Learned estimates of DFT results for real and hypothetical materials:

## Ca6IrAu5 [Immm]
ML-r2SCAN results
interband contribution to ε_2 at 1.5 eV: 12.4